Estimated by a model fitted to DFT

1. hexagonal Sc₅Si₃(101̄0) deposited on cubic Co₂FeAl(110): ML-predicted r2SCAN+rVV10 work of separation 3.8 J m⁻²
2. tetragonal Mo₂B(001) deposited on monoclinic Pd₇Se₂(001): ML-predicted r2SCAN+rVV10 work of separation 4.2 J m⁻²
3. cubic Fe(111) deposited on cubic Ag(111): ML-predicted r2SCAN+rVV10 work of separation 2.4 J m⁻²
4. R-3m Ti5Al2C3(0001) on P63/mmc LiO(0001): ML-predicted r2SCAN+rVV10 (remark: this method failed a lab check: work of separation) work of separation 10.7 J m⁻²
5. Be(0001) on NbSi2(0001) (C40 structure): ML-predicted r2SCAN+rVV10 (remark: this method has passed no lab check, and failed one on pairs that react) work of separation 3 J m⁻²
6. hexagonal Lu(101̄1) deposited on hexagonal Nb₂GaC(101̄0): ML-predicted r2SCAN+rVV10 work of separation 2.7 J m⁻²
7. cubic Co₂FeAl(100) deposited on cubic ZrN(100): ML-predicted r2SCAN+rVV10 work of separation 2.7 J m⁻²
8. tetragonal Si₃Ge(110) [diamond structure (100)] deposited on cubic KF(100): ML-predicted r2SCAN+rVV10 work of separation 0.4 J m⁻²
9. tetragonal SrWO₄(001) deposited on rhombohedral LaAlO₃(011̄2): ML-predicted r2SCAN+rVV10 work of separation 1.2 J m⁻²
10. cubic Mo(110) deposited on cubic LaPd₃(111): ML-predicted r2SCAN+rVV10 work of separation 3.4 J m⁻²
11. monoclinic TaSb₂(201̄) deposited on cubic NaF(100): ML-predicted r2SCAN+rVV10 (remark: this method failed a lab check: work of separation) work of separation 0.2 J m⁻²
12. orthorhombic YGe(010) deposited on hexagonal YSi₂(112̄0): ML-predicted r2SCAN+rVV10 work of separation 1.6 J m⁻²
13. P63/mmc Tm(0001) on Pnma PtGe(101): ML-predicted r2SCAN+rVV10 work of separation 4 J m⁻²
14. tetragonal RbAlF₄(100) deposited on orthorhombic SrH₂(001): ML-predicted r2SCAN+rVV10 work of separation 0.7 J m⁻²
15. orthorhombic Ti₃B₄(001) deposited on cubic InSb(110): ML-predicted r2SCAN+rVV10 (remark: this method failed a lab check: work of separation) work of separation 1.9 J m⁻²
16. Cc Ga2Se3(010) on P3121 GaPO4(0001): ML-predicted r2SCAN+rVV10 work of separation 0.7 J m⁻²
17. orthorhombic Ta₅B₆(010) deposited on cubic HfC(100): ML-predicted r2SCAN+rVV10 work of separation 4.7 J m⁻²
18. orthorhombic SrSn(001) deposited on hexagonal Tc(0001): ML-predicted r2SCAN+rVV10 work of separation 2 J m⁻²
19. Rh(001)/cubic perovskite-structured SrVO₃(110) interface: ML-predicted r2SCAN+rVV10 (remark: this method has passed no lab check, and failed one on pairs that react) work of separation 1.8 J m⁻²
20. P213 CoSi(100) on I4/mmm BaO2(110): ML-predicted r2SCAN+rVV10 (remark: this method failed a lab check: work of separation) work of separation 1.6 J m⁻²
21. F-43m BeSe(100) on P-4m2 AlGaAs2(001) [zincblende (100)]: ML-predicted r2SCAN+rVV10 work of separation 0.9 J m⁻²
22. I4/mcm CoSn2(100) on P63/mcm Nb5N6(0001): ML-predicted r2SCAN+rVV10 work of separation 2 J m⁻²
23. hexagonal AlB₂(101̄1) deposited on cubic TiTc(100): ML-predicted r2SCAN+rVV10 work of separation 4.8 J m⁻²
24. cubic Mg₂Si(110) deposited on cubic BeSe(110): ML-predicted r2SCAN+rVV10 work of separation 0.5 J m⁻²